# Neural-network predictions for known or invented materials (not calculations)

According to ML-r²SCAN+rVV10, a film of NaBr (100) on MoC (10-10) (remark: this method failed a lab check) has a work of separation per unit area of 0.4 J/m^2.

According to ML-r2SCAN meta-GGA, a-La–Te–S (31 at.% La, 19 at.% Te and 50 at.% S) (remark: a learned potential made the glass) has a static dielectric constant of 24.

At the ML-r²SCAN+rVV10 level, Rb<sub>3</sub>Y(AlO<sub>3</sub>)<sub>2</sub> [Cmmm] shows a predicted band gap E<sub>g</sub> of 3.8 eV.

According to ML-r2SCAN meta-GGA, the HfCoRuSn (001) surface [P2/m] has a γ<sub>surf</sub> of 1.8 J/m^2.

According to ML-r²SCAN+rVV10 with HSE06 band edges, Bi<sub>2</sub>Se<sub>3</sub> (0001) covered by Sb (0001) (remark: this method failed a lab check) has an n-SBH of -0.9 eV.

According to ML-r²SCAN+rVV10, Rb8Sn7Bi4SbS4 [Imm2] has an electron effective mass m* of 0.6 m0.

According to ML-r²SCAN+rVV10, a-Ti–Mg–Si (20 at.% Ti, 13 at.% Mg and 67 at.% Si, density 2.123 g/cm³) (remark: a learned potential made the glass) has an E-modulus of 104 GPa.

At the ML-r2SCAN meta-GGA level, Be6PdRh [P3m1] shows a G-modulus of 86 GPa.